Machine-learning estimates, not calculations

Formula & Method & Remark & Result \\
\hline
AgMg(110) coating on HfC(110) & estimated r2SCAN+rVV10 & this method has passed no lab check, and failed one on pairs that react & work of separation (WoS) 2.77 J/m2 \\
RuO2(110) on CaTi2O4(001) & estimated r2SCAN+rVV10 & - & work of interfacial separation 2.59 J/m2 \\
ScGe(001) on Na(110) & estimated r2SCAN+rVV10 & - & work of interfacial separation 0.81 J/m2 \\
Im-3m Fe(110) on P63/mmc PtSb(10-10) & estimated r2SCAN+rVV10 & - & work of interfacial separation 2.53 J/m2 \\
P6222 NbSi2(10-10) on Pnma LaInO3(001) & estimated r2SCAN+rVV10 & this method failed a lab check: work of separation & work of interfacial separation 2.37 J/m2 \\
MoGe2(001) on hexagonal GaN(10-10) & estimated r2SCAN+rVV10 & this method failed a lab check: work of separation & work of interfacial separation 2.1 J/m2 \\
Hf3AlN(010) on Co2AlSi2(11-20) & estimated r2SCAN+rVV10 & - & work of interfacial separation 4.25 J/m2 \\
VH2(111) on AlSb(111)A & estimated r2SCAN+rVV10 & this method failed a lab check: work of separation & work of interfacial separation 0.84 J/m2 \\